Estimated by a model fitted to DFT

monoclinic HfO2, single Ni interstitial in the first coordination shell of the La_Hf substitutional defect by estimated HSE06 -> neutral binding energy 3.11 eV
diamond cubic Si, interstitial Mn atom paired with N occupying one Si site at nearest-neighbour distance by ML-HSE06 -> energy released by the reaction N_Si(0) + Mn_i(+1) → N_Si–Mn_i(+1) 1.86 eV